Estimates, from a fitted model

# ML-estimated dielectric constant; ML-estimated formation energy [eV per atom]; ML-estimated hardness [GPa]; ML-estimated volume per atom [Å³]
Nb6Zn3SiSn3O26 = 21, -2.5, 9.2, 11.47
ErMg2O5 = 11, -2.9, 8.2, 11.04
B10Co6O21 = 7.1, -2.3, 15.1, 8.89
CoBr = 7.4, -0.48, 1.23, 21.9
Ca3B2O8 = 8, -2.8, 4.98, 12.24
Ca2Nd2Se2S3 = 15, -2.3, 2.86, 26.2
DyTiNbO6 = 27, -3.4, 7.1, 12.03
PrTiSbO6 = 22, -2.9, 7.4, 13.14